A fitted model's guesses (not calculations):

Crystal	Space group	Method	Resistivity times mean free path along worst axis [×10⁻¹⁶ Ω m²]
MnAg3I8	C2/m, no. 12	ML-r2SCAN+rVV10	70
Cu4Pd3Mn	Immm, no. 71	ML-DFT-r2SCAN	18.2
AlAuSr2	R3m, no. 160	ML-DFT-r2SCAN	26.0
Sn2La6N	P422, no. 89	ML-DFT-r2SCAN	49.7
Y6SP2Se3	C2/m, no. 12	ML-r2SCAN+rVV10	31.8
Mn2Pd9Rh	P4/mmm	ML-DFT-r2SCAN	12.7
Ba6O3NF2	C2/m, no. 12	ML-DFT-r2SCAN	40.2
Zr2Dy3Te5As	C2, no. 5	ML-r2SCAN+rVV10	142